A fitted model's guesses for real and hypothetical materials:

With ML-r²SCAN+rVV10, we obtain for the (101) surface of K3YBi2Te6 [C2/m] a surface energy of 0.4 J/m².

With ML-r²SCAN+rVV10 with HSE06 band edges, we obtain for the Pnma SnSe (100)/R-3m RbAcSe2 (10-14) heterointerface a valence offset (film less substrate) of 0.9 eV.

Calculations on amorphous SiO2/HfO2 with a mixed-oxide dipole layer (75% Cs, 25% Ce) with ML-r²SCAN (remark: a learned potential made the glass; this method failed a lab check; the HfO2 is largely crystalline) yield a threshold shift of -1.64 V.

Calculations on amorphous Nb79H17N4 (2.285 g/cm3) with ML-r²SCAN+rVV10 (remark: a learned potential made the glass) yield a Young's modulus of 138 GPa.

Calculations on Li2C2 [Immm] with ML-GW (G₀W₀@r²SCAN) yield a predicted band gap of 6.0 eV.

Calculations on Fddd Ag2SO4 (001) with a Pm-3m FeCo (110) overlayer with ML-r²SCAN+rVV10 with HSE06 band edges (remark: this method failed a lab check) yield an electron barrier of 1.1 eV.

Calculations on the (100) surface of Ca8Pt2Bi [C2/m] with ML-r²SCAN yield a work function of 2.7 eV.

With ML-r²SCAN, we obtain for dicalcium germanide [#163] a mean linear thermal expansion at 300 K of 15 ppm/K.

Calculations on MgHgSeS [P-3m1] with ML-r²SCAN yield a mean lattice thermal conductivity with one isotope of each element at 300 K by the Boltzmann equation in r2SCAN of 1.9 W/(m K).

Calculations on Er3SnN [Pm-3m] with ML-r²SCAN yield a bulk modulus of 102 GPa.

Calculations on Al2Be2GeNiO8 [#14] with ML-r²SCAN+U yield a bulk modulus of 226 GPa.

With ML-r²SCAN+rVV10, we obtain for AlAsC6(10-12) [#186] a surface energy of 0.5 J/m².

With ML-r²SCAN, we obtain for Dy3Pd2Ga9 [Immm] a bulk modulus of 98 GPa.

Calculations on CsSe4Ta2(012) [#25] with ML-r²SCAN yield a work function of 3.7 eV.

With ML-r²SCAN, we obtain for crystalline Mo3ZrC4 deposited on amorphous HfO2, with 7 interfacial O atoms per nm² (remark: a learned potential made the glass) a unrelaxed work of separation of 2.8 J/m².

With ML-r²SCAN+D3, we obtain for amorphous Si21Ga15Te49Se15 (remark: a learned potential made the glass) a formation energy of -0.2 eV/atom.

Calculations on LaMg6Ni2 [#125] with ML-r²SCAN yield a plasma frequency of 4.1 eV.

Calculations on AgSbTe2 [#113] with ML-HSE06 yield an electronic permittivity of 24.

Calculations on Ge2O6Pt3Se3Si [#4] with ML-r²SCAN+rVV10 yield a bulk modulus of 44 GPa.

Calculations on Mg3Si(110) [#123] with ML-r²SCAN yield a work function of 3.5 eV.

Calculations on Pmc2_1 InGaN2 (010) [wurtzite (10-10)] with a P6_3/mmc Ti2GaC (0001) overlayer with ML-r²SCAN+rVV10 with HSE06 band edges (remark: this method failed a lab check) yield an electron barrier of -0.1 eV.

Calculations on HoLa7O32ScTm7 [#8] (temperature: 300) with ML-r²SCAN yield a mean lattice thermal conductivity with one isotope of each element at 300 K by the Boltzmann equation in r2SCAN of 7 W/(m K).

Calculations on P2SbSr6Te3 [#12] with ML-r²SCAN+rVV10 yield a bulk modulus of 40 GPa.

With ML-r²SCAN, we obtain for Co4Fe3Mo [#6] an energy of formation of 0.1 eV per atom.